# A fitted model's guesses for known or invented materials (not calculations)

Crystal, Space group, System, Method, Valence band maximum below the vacuum level [eV]
(110) Ba2SiO4 surface, "I-42d, No. 122", -, ML-DFT (r2SCAN), 4.74
(110) Sr4Mg5TeW3S11 surface, "I-4m2, No. 119", -, ML-r2SCAN+rVV10, 3.73
zinc hydride (ZnH2), "Pbcn, No. 60", (110) surface plane, ML-DFT (r2SCAN), 6.14
Sr3Ta4O12Cl2, P-3, (3-2-11) surface, ML-r2SCAN+rVV10, 6.93
(103) Ni2Ti2SeO8 surface, "Imma, No. 74", -, ML-DFT (r2SCAN), 6.04
magnesium cadmium selenide (Mg2CdSe3), "P-3m1, No. 164", (10-12) surface plane, ML-r2SCAN+rVV10, 5.42
manganese vanadium oxide (MnV2O6), "C2/m, No. 12", (201) surface plane, ML-r2SCAN+U+rVV10, 6.87
iron molybdenum oxide (Fe4Mo3O15), "R3, No. 146", (10-17) surface plane, ML-r2SCAN+U, 7.50